Machine-learning estimates, not calculations

1. monoclinic HfO2, Ta-Be pair (Ta_Hf–Be_i): ML-HSE binding energy (positive if they attract) (Ta_Hf(0) + Be_i(0) → Ta_Hf–Be_i(0)) 0.41 eV
2. 4H-SiC [P63mc, no. 186], Be-F pair (Be_i–F_i): surrogate HSE binding energy (positive if they attract) (between neutral defects) 3 eV
3. diamond cubic Si [Fd-3m, no. 227], Sb-Co pair (Sb_Si–Co_i): ML-estimated HSE binding energy (positive if they attract) (Sb_Si(+1) + Co_i(0) + e⁻ → Sb_Si–Co_i(0)) 0.06 eV